Surrogate-model predictions

{"formula": "tetragonal CdSnP2(110) on top of tetragonal ZnSnAs2(110)", "xc": "ML-estimated r2SCAN+rVV10", "work of separation [J/m²]": 1.59}
{"formula": "P-3m1 CaMg2Sb2(0001) on Fm-3m Na2Se(111)", "xc": "ML-estimated r2SCAN+rVV10", "work of separation [J/m²]": 0.86}
{"formula": "cubic AlAs(100) on top of tetragonal AlInAs2(100) [zincblende (110)]", "xc": "ML-estimated r2SCAN+rVV10", "work of separation [J/m²]": 1.16}
{"formula": "hexagonal TaS2(0001) on top of orthorhombic Y4C5(110)", "xc": "ML-estimated r2SCAN+rVV10", "work of separation [J/m²]": 1.68}
{"formula": "hexagonal Y5Ge3(0001) on top of cubic SrCl2(111)", "xc": "ML-estimated r2SCAN+rVV10", "remark": "this method failed a lab check: work of separation", "work of separation [J/m²]": 0.81}
{"formula": "C15 YRh2(100) on top of cubic SrPd2(100)", "xc": "ML-estimated r2SCAN+rVV10", "work of separation [J/m²]": 3.6}
{"formula": "fcc Cu(111) on top of antiperovskite Ti3InN(111)", "xc": "ML-estimated r2SCAN+rVV10", "work of separation [J/m²]": 3.37}
{"formula": "NaCl-type ThGe(100) on top of hexagonal CdSe(10-10)", "xc": "ML-estimated r2SCAN+rVV10", "remark": "this method failed a lab check: work of separation", "work of separation [J/m²]": 0.93}
{"formula": "R-3 CaPtF6(01-12) on R-3m Ba3As2O8(0001)", "xc": "ML-estimated r2SCAN+rVV10", "work of separation [J/m²]": 0.35}
{"formula": "I4mm BaSrTi2O6(100) [perovskite (110)] on F-43m GaN(110)", "xc": "ML-estimated r2SCAN+rVV10", "work of separation [J/m²]": 1.98}
{"formula": "Fm-3m LaN(100) on R-3c Al2O3(11-23)", "xc": "ML-estimated r2SCAN+rVV10", "work of separation [J/m²]": 2.2}
{"formula": "La(111) on Si3N4(10−10) (β-silicon nitride structure)", "xc": "ML-estimated r2SCAN+rVV10", "remark": "this method failed its lab check", "work of separation [J/m²]": 2.61}
{"formula": "cubic LaP(100) on top of cubic InSb(100)", "xc": "ML-estimated r2SCAN+rVV10", "work of separation [J/m²]": 0.72}
{"formula": "tetragonal ThOTe(001) on top of orthorhombic SiSe2(110)", "xc": "ML-estimated r2SCAN+rVV10", "work of separation [J/m²]": 0.19}
{"formula": "orthorhombic Cu2SnTe3(121) on top of orthorhombic Cu2GeTe3(121)", "xc": "ML-estimated r2SCAN+rVV10", "work of separation [J/m²]": 1.08}
{"formula": "tetragonal Ti2N(111) on top of cubic GaAs(100)", "xc": "ML-estimated r2SCAN+rVV10", "remark": "this method failed a lab check: work of separation", "work of separation [J/m²]": 2.91}